Estimates from a network trained on simulations for known or invented materials (not simulated directly):

When NiPtZn in #107 is calculated with ML-r²SCAN, the R at λ = 650 nm is 63.9 %.
We ran ML-r²SCAN on PaTlV3SnS8 in #11 and found that its R at λ = 650 nm is 31.3 %.
When ScIrAl in #189 is calculated with ML-r²SCAN, the R at λ = 650 nm is 52.0 %.
When BaSr6Fe2 in #12 is calculated with ML-r²SCAN, the R at λ = 650 nm is 55.4 %.
When Y2RhAu3Ge4 in P1 is calculated with ML-r²SCAN, the R at λ = 650 nm is 54.0 %.
When Ta3V3B4 in Amm2 is calculated with ML-r²SCAN, the R at λ = 650 nm is 54.2 %.
When Cs2Au2Cd in Immm is calculated with ML-r²SCAN, the R at λ = 650 nm is 44.6 %.
When Ca3Pt8Ge in R3m is calculated with ML-r²SCAN, the R at λ = 650 nm is 53.4 %.
We ran ML-r²SCAN on CaBa2Co2Sn2 in #194 and found that its R at λ = 650 nm is 45.7 %.
We ran ML-r²SCAN on Ti4ZnGaC2 in #187 and found that its R at λ = 650 nm is 44.7 %.
When CaRhZn11 in #12 is calculated with ML-r²SCAN, the R at λ = 650 nm is 68.9 %.
We ran ML-r²SCAN on Hf2In4IrRuRh4 in #160 and found that its R at λ = 650 nm is 52.0 %.
When Mg2RuB6 in #55 is calculated with ML-r²SCAN, the R at λ = 650 nm is 39.7 %.
We ran ML-r²SCAN on La5Y3 in #123 and found that its R at λ = 650 nm is 64.1 %.
We ran ML-r²SCAN on Ca2Ag3CuSn4 in P-4m2 and found that its R at λ = 650 nm is 58.5 %.
When LaRhAl5 in #123 is calculated with ML-r²SCAN, the R at λ = 650 nm is 53.6 %.
When NiAu3 in P63/mmc is calculated with ML-r²SCAN, the R at λ = 650 nm is 64.7 %.
We ran ML-r²SCAN on Pt5Co in #12 and found that its R at λ = 650 nm is 74.3 %.
When Mn4Fe8Co9Pt3 in #51 is calculated with ML-r²SCAN, the R at λ = 650 nm is 57.4 %.
We ran ML-r²SCAN on O2In9Bi in #123 and found that its R at λ = 650 nm is 75.0 %.
We ran ML-r2SCAN+rVV10 on Sc6GeSb2Se3 in #12 and found that its R at λ = 650 nm is 38.9 %.
When V12Cr3Ni3Pd3Pt2 in #5 is calculated with ML-r²SCAN, the R at λ = 650 nm is 60.2 %.
When LaAu4Ge5 in #58 is calculated with ML-r²SCAN, the R at λ = 650 nm is 59.3 %.
When Cu4Na3As in P-6m2 is calculated with ML-r²SCAN, the R at λ = 650 nm is 48.7 %.